Machine-learning estimates, not calculations

formula	symmetry	case	functional	remark	result
polar orthorhombic HfO2	-	complex of a lithium atom occupying a hafnium site and an extra, interstitial beryllium atom	surrogate HSE06	shallow levels aren't counted	energy of the -1/-3 transition below the conduction band bottom 0.83 eV
diamond cubic elemental silicon	#227	substitutional tin impurity next to a vanadium interstitial	ML-hybrid DFT (HSE06)	-	Eb (Sn(Si)[0] + vanadium(i)[+] ⇌ (Sn(Si)-vanadium(i))[+], energy released on pairing) 0.17 eV
α-quartz SiO2	-	nearest-neighbour pair of the Zn-on-Si substitution and a single B atom replacing Si	ML-estimated HSE06	shallow levels aren't counted	transition level above valence band (-1/-2) 3.15 eV
rutile TiO2	-	As_O-V_O pair	ML-HSE06	-	pair binding energy (As_O(-1) + v_O(0) → As_O–v_O(-1)) 0.4 eV
Ge	-	+2 state of Ge-site Ru with an adjacent Ge vacancy, diamond-cubic	ML-predicted HSE06	-	kinetic barrier to long-range diffusion 1.46 eV
InGaZnO4	P2/m	O_Ga-Be_i pair, an ordered alloy	ML-HSE06	-	binding energy (positive if they attract) (O_Ga(0) + Be_i(+2) → O_Ga–Be_i(+2)) 1.3 eV
theta-Al2O3	-	1NN complex of Y on the Al sublattice with an extra Ni atom between lattice sites	ML-estimated HSE06	shallow levels aren't counted	ε(+3/+2) − E_V 0.22 eV
wurtzite GaN	-	nearest-neighbour configuration of substitutional Hf on the Ga site and the P_N substitutional defect	ML-HSE06	-	charge-neutral pair binding energy -0.22 eV
monoclinic ZrO2	-	complex of As on the Zr site and a Te atom occupying an O site	ML-HSE06	shallow levels aren't counted	CBM-referenced depth of ε(+5/+3) 4.24 eV
zinc-blende GaAs	-	one Te atom in place of a host As atom and the C interstitial side by side	ML-estimated HSE06	-	complex binding energy with E_F at mid-gap 0.24 eV
SiGe, ordered as zinc blende (the real alloy is random)	-	N at a site normally held by Si as a nearest neighbour of Al substituting for Ge	surrogate HSE06	-	binding energy (positive if they attract) (Fermi level at the conduction band's bottom) 0.5 eV
4H-SiC	P63mc	nearest-neighbor pair of Pd at a C site and Al in place of one Si atom	surrogate HSE06	shallow levels aren't counted	distance of the -1/-2 level below the conduction band 0.56 eV
wurtzite AlN	-	substitutional gallium on the nitrogen sublattice beside carbon replacing a nitrogen atom	ML-estimated HSE06	shallow levels aren't counted	transition level below conduction band (-1/-2) 1.18 eV
wurtzite ZnO	P63mc	vacancy on the Zn sublattice and Mo substituting for Zn on neighbouring sites	ML-HSE06	shallow levels aren't counted	(+1/0) level measured from the valence band maximum 1.48 eV
2H-WS2	P63/mmc	O-on-S substitution next to a single In atom replacing W	ML-predicted HSE06	-	neutral complex dissociation energy 0.41 eV
hexagonal La2O3	P-3m1	Sr at a site normally held by La next to the C_O substitutional defect	ML-predicted HSE06	shallow levels aren't counted	E(+1/0) − E_VBM 3.21 eV
β-Ga2O3	-	W_Ga substitution beside a Mo_Ga substitution	estimated HSE06	-	binding energy (attraction positive) for Mo_Ga(0) + W_Ga(+1) → Mo_Ga–W_Ga(+1) 0.05 eV
HfZrO4	Pc	nearest-neighbor pair of a Fe interstitial and an Al atom occupying a Hf site, an ordered alloy	ML-estimated HSE06	shallow levels aren't counted	(-2/-3) level measured from the valence band maximum 5.43 eV
romarchite (SnO)	-	nearest-neighbour pair of substitutional In on the Sn site and substitutional La on the Sn site	estimated HSE06	shallow levels aren't counted	E(0/-2) − E_VBM 0.59 eV
bixbyite In2O3	-	Li at a site normally held by In immediately neighbouring P substituting for O	estimated HSE06	-	charge-conserving binding energy for Li_In(-2) + P_O(+3) → Li_In–P_O(+1) 4 eV
wurtzite BeO	-	missing Be atom beside Y substituting for Be	surrogate HSE06	-	binding energy of the neutral pair 8.53 eV